Estimates, from a fitted model

# ML-estimated high-frequency permittivity; ML-estimated point of fusion [K]; ML-estimated bulk modulus K [GPa]; ML-estimated bandgap [eV]
As1.5P0.5O3 | 3.33 626 19.7 4.46
Rb3MnCl5 | 2.57 819 18.2 5.36
As3Ru | 19.7 1416 134 0.47
KZnN | 4.97 1117 59 1.34
Li$_{0.02}$Fe$_{0.98}$O | 6.4 1637 154 1.48
PdF$_{5}$ | 3.70 424 21.8 1.77
LiNO2 | 2.51 524 25.7 3.13
Br$_{4}$Os | 6.2 503 13.0 1.22
Fe$_{2}$Mo$_{3}$Se$_{8}$ | 14.2 1328 51 0.53
MgCdTe$_{2}$ | 5.9 1254 39.2 2.37
Tl$_{2}$Ga$_{2}$TeS$_{3}$ | 7.7 1031 32.1 2.04
Sr$_{2}$Zn$_{2}$Fe$_{12}$S$_{22}$ | 10.4 1263 61 0.40
As$_{0.93}$P$_{0.07}$ | 15.0 785 36.7 0.67
BaCa2Sb2 | 7.2 1675 30.4 1.74
RbDyTe$_{2}$ (No. 166) | 6.0 1579 29.8 2.30
TlInO$_{2}$ | 5.8 1328 86 2.38